These calculated values have been blurred a little, so none is exact.

Result for Te on a lattice site next to B on a lattice site in c-Si, approximate r2SCAN level, transition level above valence band (+1/0): 0.93 eV.
The table lists the approximate PBE0 binding energy (positive if they attract) (v_Ga(0) + H_i(+1) → v_Ga–H_i(+1)) for H at an interstitial site next to a Ga vacancy defect in monoclinic Ga2O3 (remark: the host may rearrange around v_Ga–H_i(+1); v_Ga–H_i can rearrange into a lower defect; v_Ga can rearrange into a lower defect) as 1.95 eV.
The approximate r²SCAN (VASP, unrelaxed) data give the shift of the electron barrier for silicon contacted by amorphous Ti0.33Si0.67 (sample 4) with Sn in place of Si at site 2 of plane 2 (4 neighboring Si atoms) as about 0.10 eV.
Based on approximate HSE06 + spin-orbit coupling, the electron barrier from the first layer into the second for GaAsSb (Sb fraction 0.625)/GaAsSb (Sb fraction 0.375) (substrate: InP(001)) is estimated at -0.28 eV.
In the case of a Li-for-Ga substitution next to an As-for-N substitution in wurtzite GaN (P63mc) (remark: As_N–Li_Ga(+4) can rearrange into a lower defect; As_N–Li_Ga(+4) may not be converged; As_N–Li_Ga can rearrange into a lower defect; a lower state of As_N–Li_Ga(+4) may be missing), the metastable transition level above valence band (+4/+3) from approximate HSE06 is about 0.08 eV.
What does approximate HSE06 give for the binding energy (positive if they attract) (between neutral defects) of N on P's site next to a vacancy of Ga in zinc-blende GaP (F-43m) (remark: N_P–v_Ga can rearrange into a lower defect; v_Ga can rearrange into a lower defect)? 0.00 eV.
Question: For Sb in place of As at the interface of Al0.25Ga0.75As on GaAs(001) (1.56×10¹⁴ per cm²), what is the partition energy (inside Al0.25Ga0.75As less inside GaAs) in approximate HSE06? Answer: 0.08 eV.
Approximate HSE06 predicts the transition level above valence band (0/-2) for an O-for-N substitution next to a Ge-for-Al substitution in 2H-AlN to be 5.17 eV.
Approximate r2SCAN | N on a lattice site next to B on a lattice site in cubic C (Fd-3m) | lowest energy found relative to the nearest pair (charge 0, 2.52 Å apart) | 1.34 eV
Within the approximate HSE06 approximation, the migration barrier (in all three dimensions) for Ar diffusing interstitially in fluorite-type CaF2 (Fm-3m, charge state 0) takes the value 1.1 eV.
For reference, the approximate HSE06 + spin-orbit coupling electron barrier from the first layer into the second for AlGaSb (Al fraction 0.625)/InAs (substrate: In0.25Ga0.75Sb(110)) (remark: a layer has next to no gap) is -1.5 eV.
The approximate HSE06 prediction for the valence band offset (Si0.5Ge0.5 less Ge) of the Si0.5Ge0.5/Ge(001) interface (remark: the alloy is an ordered stand-in) is -0.1 eV.
